A fitted model's guesses (not calculations):

At the ML-r²SCAN+rVV10 level, Rb3PbCe2S6 in C2/m, #12 shows a unscreened plasma energy of free electrons of 0.93 eV.